Predictions of a model fitted to DFT for real and hypothetical materials

When La₂BiO₂ (103) (I4/mmm) grown on Pd₃Sn (111) (Pm-3m) is calculated with ML-r2SCAN+rVV10 (remark: this method failed a lab check), the work of separation per unit area is 1.52 J/m2.
When P-3m1 CaMg2As2(0001) on Fm-3m TiC(100) is calculated with ML-r2SCAN+rVV10 (remark: this method failed a lab check), the work of separation per unit area is 1.09 J/m2.